Crystal, Space group, Case, Method, Remark, Transition level above valence band (+1/0) [eV]
Ca₃AlP₃, Pnma, native Al interstitial (Alᵢ), ML-hybrid DFT (HSE06), further charges may be stable, 1.52
Mg2SnSiN4, I-4, N vacancy, ML-DD-RSH-CAM, further charges may be stable, 3.60